Approximate values from a learned model for real and hypothetical materials:

ML-r2SCAN meta-GGA run on crystalline Mo3ScN4 on amorphous Al2O3 with 2 O/nm² between them (remark: a learned potential made the glass) finished: unrelaxed work of separation = 2.79 J/m2
ML-r²SCAN+rVV10 run on In2Ge2Te (space group I41/amd) finished: B_0 = 47.7 GPa
ML-r2SCAN meta-GGA run on Sc3WN5 (space group P21/m) finished: r2SCAN-calculated ε_inf = 7.97
ML-r2SCAN meta-GGA run on neodymium metaborate (space group C2/c) finished: r2SCAN-calculated ε_inf = 3.12
ML-r²SCAN+rVV10 with HSE06 band edges run on SnF3(100) on a zinc chromite (100) substrate finished: VBO (SnF3 − ZnCr2O4) = -0.64 eV
ML-HSE06 hybrid DFT run on NaAcNbN3 (space group C2/c) finished: predicted band-gap energy = 2.52 eV
ML-r2SCAN meta-GGA run on RhCoV2As2 (space group Pm) finished: effective mass of holes = 1.53 mₑ
ML-r²SCAN on a learned potential's paths run on calcium metaniobate (space group C2/m), Ca vacancy diffusion, ion charge: 2, path: the easiest finished: migration barrier = 1.58 eV
ML-RPBE run on Bi2AuCo8(100) surface (space group C2/m) finished: ΔE_H (RPBE) = 0.07 eV
ML-r2SCAN meta-GGA run on Gd5Si3/gallium nitride (10-10) stack finished: interfacial energy per unit area (γ_int) = 0.08 J/m2
ML-r2SCAN meta-GGA run on Au3Pd5Fe12Nb18I2 (space group Pm-3) finished: E_form = -0.07 eV/atom
ML-r²SCAN+rVV10 with HSE06 band edges run on magnesium(0001) deposited on zinc gallate (100) (remark: this method failed a lab check) finished: Schottky barrier height for electrons = 0.21 eV